Neural-network predictions for known or invented materials (not calculations):

ML-HSE06 run on orthorhombic Be2Th2Na2Se7 [#63] finished: electronic part of the relative permittivity (ε_el) = 5.94
ML-r2SCAN run on rhombohedral In2MgGe2Sb2 (01-18) surface [#166] finished: E_vac − E_F = 4.36 eV
ML-r2SCAN run on InAl7O12 [P-1] finished: electronic part of the relative permittivity (ε_el) = 3.17
ML-r2SCAN+rVV10 run on tetragonal AlAgGeSe4 [#82], T = 300 K finished: isotopically pure lattice thermal conductivity = 2.11 W/(m K)
ML-r2SCAN with HSE06 band edges run on orthorhombic AlAcS3 [#62], substitutional magnesium impurity at the sulfur site (remark: further charges may be stable) finished: (1+/0) donor level above the valence band = 2.28 eV
ML-r2SCAN+rVV10 with HSE06 band edges run on orthorhombic HgCuSeBr [#51], hydrogen interstitial (remark: further charges may be stable) finished: (1+/0) donor level above the valence band = 0.58 eV
ML-r2SCAN+rVV10 with HSE06 band edges run on monolayer ZrSe3 on Sb(01-12) (remark: this method failed a lab check) finished: barrier height Φ_Bn = 0.42 eV
ML-r2SCAN run on monoclinic Fe4RuGa [#14], Ga_Ru + Ru_Ga antisite pair, charge: 0 finished: swap energy ΔE_swap for two nearby atoms = -0.08 eV
ML-r2SCAN with HSE06 band edges run on orthorhombic BaGe2O5 (barium digermanate) [#64], substitutional palladium impurity at the germanium site (remark: further charges may be stable) finished: (0/1-) acceptor level above the valence band = 2.86 eV
ML-HSE06+SOC run on junction between ZnO and Mg0.125Cd0.1875Zn0.6875O, strained to Al0.4375Ga0.5625N (10−10) (remark: this method failed a lab check) finished: VBO (ZnO relative to Mg0.125Cd0.1875Zn0.6875O) = 0.05 eV
ML-r2SCAN run on CuZr35N36 [P4/mmm], neutral N vacancy, N-rich finished: defect formation energy = 0.88 eV
ML-HSE06 run on cubic Ti3Sb3Pd2Rh [#216] finished: electronic part of the relative permittivity (ε_el) = 18.2
an ML model of a dielectric-dependent hybrid+SOC run on junction between NaTaO3 and SrSnO3, strained to KTaO3 (001) (remark: this method failed a lab check) finished: CBO (SrSnO3 relative to NaTaO3) = -0.05 eV
ML-r2SCAN run on cubic SnRh2Sc [#225] finished: plasma frequency = 4.18 eV
ML-r2SCAN+rVV10 with HSE06 band edges run on C2/m Ga2O3(100) on P-4m2 AlInAs2(100) [zincblende (110)] finished: VBO (Ga2O3 relative to AlInAs2) = -3.17 eV
ML-r2SCAN run on glassy Si24.7Ge8.7O66.7 (remark: a learned potential made the glass) finished: static relative permittivity = 4.20
ML-r2SCAN+rVV10 run on orthorhombic Pb3Zn3Ti5O19 [#17] finished: compression modulus = 165 GPa
ML-HSE06 run on cubic Sc2O3 (scandium(III) oxide) [#206], substitutional chromium impurity at the scandium site (remark: further charges may be stable) finished: (1+/0) donor level above the valence band = 1.35 eV
ML-r2SCAN run on monoclinic Th4Hf2Mg3Li6N12 [#12] finished: predicted E_g = 1.73 eV
an ML model of a dielectric-dependent hybrid+SOC run on junction between β-In0.5Ga1.5O3 and β-Ga2O3, strained to β-Al1.5Ga0.5O3 (−201) (remark: this method failed a lab check) finished: CBO (β-Ga2O3 relative to β-In0.5Ga1.5O3) = 0.32 eV
ML-r2SCAN run on Au2InGa2 [P63/mmc] finished: predicted E_g = 0.00 eV
ML-r2SCAN+D4 run on orthorhombic Hg2Cs2S3 [#38] finished: modulus of rigidity = 6.4 GPa
ML-DD-r2SCANH with spin-orbit coupling run on monoclinic ordered Al0.25In0.75BiTe2.25Se0.75 [#5] finished: predicted E_g = 1.12 eV
ML-r2SCAN run on trigonal TlNaSiO3 [#144] finished: CBM effective mass = 0.87 m₀